Predictions of a model fitted to DFT for materials that may not exist.

ML-r2SCAN meta-GGA run on hexagonal C3CdZr4 (P6_3/mmc, no. 194) finished: ρλ along the worst axis = 94 ×10⁻¹⁶ Ω m²